A fitted model's guesses for real and hypothetical materials (not calculations).

- KInI4 (Imm2): ML-r2SCAN+rVV10 and r2SCAN infrared intensity sum 451 km/mol